Machine-learning estimates, not calculations

* tetragonal Ba2Nb5O9(001)/SiC(110) [F-43m]: surrogate r2SCAN+rVV10 (remark: this method failed a lab check: work of separation) work of separation 2.01 J/m²
* Cmcm ScGe2(010) on C2/m Nb2Se(100): surrogate r2SCAN+rVV10 work of separation 1.92 J/m²
* tetragonal Ba2ZrO4(001)/half-Heusler YPtSb(100): surrogate r2SCAN+rVV10 work of separation 0.8 J/m²
* orthorhombic IrSi(101)/cubic Fe4N(110): surrogate r2SCAN+rVV10 work of separation 3.49 J/m²
* P4132 Nb3Al2C(100) on P-3m1 La2O2S(0001): surrogate r2SCAN+rVV10 (remark: this method failed a lab check: work of separation) work of separation 1.49 J/m²
* hexagonal close-packed Os(10-10)/tetragonal BAsO4(100): surrogate r2SCAN+rVV10 (remark: this method failed a lab check: work of separation) work of separation 1.86 J/m²
* cubic RuAl(100)/rhombohedral RbSmO2(10-14): surrogate r2SCAN+rVV10 (remark: this method failed a lab check: work of separation) work of separation 1.57 J/m²
* Pm-3m Ca3PN(100) on F-43m BP(110): surrogate r2SCAN+rVV10 work of separation 1.62 J/m²